Surrogate-model predictions

beta-Si3N4, Si substituting for N next to P on the N sublattice | ML-estimated HSE06 | Fermi-level-dependent binding energy at the conduction band's bottom: 0.23 eV
zinc-blende ZnS (space group F-43m), Sb_Zn-Se_S complex | ML-predicted HSE06 | fixed-charge binding energy for Sb_Zn(-1) + Se_S(0) → Sb_Zn–Se_S(-1): 0.27 eV
α-quartz GeO2 (space group P3121), As replacing an O atom next to substitutional Mg on the Ge sublattice | estimated HSE06 | binding energy (positive if they attract) (As_O(+1) + Mg_Ge(0) → As_O–Mg_Ge(+1)): 4.58 eV
4H-carborundum, Cr interstitial defect adjacent to a vanadium interstitial defect | ML-predicted HSE | binding energy of the complex (Cr<sub>i</sub><sup>•</sup> + vanadium<sub>i</sub><sup>•</sup> ⇌ (Cr<sub>i</sub>–vanadium<sub>i</sub>)<sup>••</sup>, positive = bound): 0.82 eV
GaAs (space group F-43m), O migration by the interstitial mechanism, zinc-blende, charge -2 | estimated r2SCAN | migration barrier: 1.79 eV
monoclinic HfO2, Li_Hf-S_O pair | ML-predicted HSE06 (remark: shallow levels aren't counted) | E_C − ε(+3/+1): 3.81 eV
β-Ga2O3, Be on Ga's site next to La on Ga's site | ML-predicted HSE06 (remark: shallow levels aren't counted) | (0/-1) level measured from the valence band maximum: 1.41 eV
BAs, Nb interstitial carrying total charge +3, zinc-blende | ML-estimated r2SCAN | migration barrier: 2.55 eV